ML estimates for real and hypothetical materials (not calculations):

- a-Al5Se95: ML-r2SCAN+rVV10 (remark: a learned potential made the glass) ρ 4.12 g cm⁻³